ML estimates for known or invented materials (not calculations)

Within ML-r²SCAN, TaTi2Ru in No. 123 is found to have a total solar absorptance of an opaque surface of 40 %.
HfMg16Zr7Ir16 in No. 65 was studied in ML-r²SCAN, where its total solar absorptance of an opaque surface equals 41 %.
V5FeMo6W2 in No. 158 was studied in ML-r²SCAN, where its total solar absorptance of an opaque surface equals 35 %.
Within ML-r²SCAN, Y2In5Zn5 in No. 47 is found to have a total solar absorptance of an opaque surface of 31 %.
Within ML-r²SCAN, MgCo2NiPt in Immm is found to have a total solar absorptance of an opaque surface of 34 %.
ZrIn2Al in No. 119 was studied in ML-r²SCAN, where its total solar absorptance of an opaque surface equals 47 %.
Within ML-r²SCAN, Ti2In4Ag3O5 in No. 71 is found to have a total solar absorptance of an opaque surface of 42 %.
Within ML-r²SCAN, MgMn2C in No. 194 is found to have a total solar absorptance of an opaque surface of 47 %.
Within ML-r²SCAN+U, Cr3(PO4)4 in Cccm is found to have a total solar absorptance of an opaque surface of 83 %.
ScRuIrSi in No. 216 was studied in ML-r²SCAN, where its total solar absorptance of an opaque surface equals 50 %.
Within ML-r²SCAN, Hf2NiAu in No. 225 is found to have a total solar absorptance of an opaque surface of 40 %.
La15Sc15Ge5Se24S16 in No. 166 was studied in ML-r²SCAN+rVV10, where its total solar absorptance of an opaque surface equals 70 %.
Ni3In2Ga2 in No. 71 was studied in ML-r²SCAN, where its total solar absorptance of an opaque surface equals 40 %.
Ca8Pd2Sn in No. 12 was studied in ML-r²SCAN, where its total solar absorptance of an opaque surface equals 41 %.
Within ML-r²SCAN, MgPdRh2O6 in No. 65 is found to have a total solar absorptance of an opaque surface of 69 %.
Within ML-r²SCAN, CaAl7 in No. 225 is found to have a total solar absorptance of an opaque surface of 17 %.
Sc2ZrAlAs in P4/mmm was studied in ML-r²SCAN, where its total solar absorptance of an opaque surface equals 48 %.
Within ML-r²SCAN, MgRuIr6 in No. 123 is found to have a total solar absorptance of an opaque surface of 25 %.
Ti6ZnGa in C2/m was studied in ML-r²SCAN, where its total solar absorptance of an opaque surface equals 41 %.
Within ML-r²SCAN, AgZnGe in No. 139 is found to have a total solar absorptance of an opaque surface of 27 %.
Within ML-r²SCAN, Ca4ZrAg in No. 15 is found to have a total solar absorptance of an opaque surface of 36 %.
Within ML-r²SCAN, Au2Zn2Al in Pmmn is found to have a total solar absorptance of an opaque surface of 22 %.
Within ML-r²SCAN, Sr3Au2Al4 in No. 12 is found to have a total solar absorptance of an opaque surface of 40 %.
V4PtAg in No. 36 was studied in ML-r²SCAN, where its total solar absorptance of an opaque surface equals 37 %.